# ML estimates for materials that may not exist (not simulated directly)

ML-DFT (r2SCAN) predicts that Ca11Ho3Rh3C2O24 [#167] has an ε∞ of 4.30.